formula; symmetry; system; functional; remark; result
amorphous ScLaSiOx (Sc:La:Si = 70:18:12); -; -; ML-r²SCAN+rVV10; a learned potential made the glass; formation energy -3.69 eV/atom
LiYZnAs2; P3m1, trigonal; -; ML-r2SCAN; -; hole mass 0.33 m_e
In(101)/C54-structured TiSi2(111); -; -; ML-r²SCAN+rVV10; this method failed a lab check; work of separation 1.25 J/m²
CuMn2GaO6; C2/c; -; ML-r²SCAN+U; -; bulk modulus 113 GPa
Al0.0625Ga0.9375As/GaAs0.5P0.5 on GaAs(001); -; -; ML-HSE06+SOC; this method failed a lab check; hole barrier from the first layer into the second 0.11 eV
CsNiNp2O4; P-6m2; -; ML-HSE06; -; estimated band gap 0.03 eV
Ta6DyN5; P63mc, hexagonal; -; ML-r2SCAN; -; plasma energy in r2SCAN 2.80 eV
Na2AsTe3; P21/c; (100) surface; ML-r²SCAN+rVV10; -; surface energy 0.25 J/m2